Machine-learning estimates, not calculations

[ML-predicted r2SCAN+rVV10] Cmcm ScGe2(021) deposited on C2/m Al2O3(100) (remark: this method failed a lab check: work of separation): separation work = 0.34 J/m^2
[ML-predicted r2SCAN+rVV10] Pm-3m YAg(110) deposited on Fd-3m YPt2(110): separation work = 3.04 J/m^2
[ML-predicted r2SCAN+rVV10] Cmc21 K2Se3(010) on P-1 HfZrO4(001) [baddeleyite (001)]: separation work = 0.67 J/m^2
[ML-predicted r2SCAN+rVV10] P63/mmc Sc2O2S(0001) deposited on P42/mnm SnO2(100): separation work = 1.8 J/m^2
[ML-predicted r2SCAN+rVV10] Pm-3m BaNbO3(111) deposited on P4132 Ta3Al2C(100): separation work = 3.03 J/m^2
[ML-predicted r2SCAN+rVV10] Im-3m Cs(110) deposited on Cmcm Pd3S(001): separation work = 1.29 J/m^2
[ML-predicted r2SCAN+rVV10] Fm-3m LaTe(100) on Imm2 Cu2GeTe3(010): separation work = 1.02 J/m^2
[ML-predicted r2SCAN+rVV10] Fm-3m Ni(111) on P63/mcm Sc5Si3(0001): separation work = 3.64 J/m^2
[ML-predicted r2SCAN+rVV10] Pm-3m YMg(100) on P-6m2 MoC(11-20): separation work = 3.27 J/m^2
[ML-predicted r2SCAN+rVV10] Ta(110) on W2C(111) (ζ-Fe2N structure) (remark: this method has passed no lab check, and failed one on pairs that react): ideal work of separation (W_sep) = 4.57 J/m^2
[ML-predicted r2SCAN+rVV10] P6/mmm YbSi2(11-20) deposited on P-3m1 MgO2H2(0001) (remark: this method failed a lab check: work of separation): separation work = 0.62 J/m^2
[ML-predicted r2SCAN+rVV10] Fm-3m Pb(111) deposited on Pn-3m SiC2N4(111) (remark: this method failed a lab check: work of separation): separation work = 0.66 J/m^2